Output of a DFT surrogate for known or invented materials.

ML-DFT-LDA run on Mn3SiN (Cmcm), (010) surface finished: surface energy σ = 2.30 J m⁻²